Neural-network predictions for real and hypothetical materials (not first-principles results)

Within ML-PBEsol+U, CsSbO$_{2}$ (C2/c) is found to have an ε$_{inf}$ of 3.61.
Sc$_{5}$Sb$_{3}$ (Pnma) was studied in ML-DFT-r2SCAN, where its plasma frequency equals 1.52 eV.
Within ML-r2SCAN and r2SCAN+rVV10, Ra$_{2}$SrTe$_{3}$ (Immm) is found to have an ε$_{inf}$ of 5.24.
The (111) facet of Ni$_{2}$TaZn (Fm-3m) was studied in ML-DFT-r2SCAN, where its work function equals 4.72 eV.
Cs$_{3}$AuCl$_{2}$ (Immm) was studied in ML-r2SCAN+rVV10, where its m$_{e}$* equals 0.77 m0.
Within ML-DFT-r2SCAN, La$_{0.69}$Al$_{0.31}$O$_{1.5}$ glass (remark: a learned potential made the glass) is found to have a dielectric constant κ (static) of 21.1.
a largely disordered La$_{3}$Ru gate electrode on a-SiO$_{2}$ was studied in ML-DFT-r2SCAN (remark: a learned potential made the glass), where its W$_{sep}$ (unrelaxed) equals 3.12 J/m².
A neutral O vacancy in Ba$_{3}$LuIr$_{2}$O$_{9}$ (P6$_{3}$/mmc) (oxygen chemical potential at its upper limit) was studied in ML-DFT-r2SCAN, where its E$_{f}$ equals 3.24 eV.
Within ML-r2SCAN+rVV10, amorphous Si51Al24La13B12 oxynitride with 45% N (remark: a learned potential made the glass) is found to have a formation energy of -2.20 eV/atom.
a P63/mmc Ti2AlC(0001)/I-42m Cu2ZnGeS4(001) stack was studied in ML-r2SCAN+rVV10 with HSE06 band edges (remark: this method failed a lab check), where its E$_{c}$ − E$_{F}$ at the interface equals 0.95 eV.
Within ML-r2SCAN+D4, the (0001) facet of Bi$_{2}$Sn$_{2}$Te$_{5}$ (P-3m1) is found to have a valence band maximum below the vacuum level of 5.17 eV.
Within ML-r2SCAN+rVV10, Cu8As32Se24Cl7F (P21) is found to have a shear modulus G of 10.0 GPa.